# Values estimated by a neural network for materials that may not exist (not simulated directly)

Crystal  Functional  Remark  Work of separation [J/m²]
stack of two VRuTe4 monolayers  ML-r2SCAN+rVV10  this method failed a lab check  0.383